Compound, Space group, Functional, Result
Sr4NiZn3, "P4/mmm, tetragonal", ML-DFT-r2SCAN, plasmonic quality −ε1/ε2 at 633 nm 0.5
Sc2U3Co8Ni5Mo, "R3m, rhombohedral", ML-DFT-r2SCAN, hydrostatic bulk modulus 156 GPa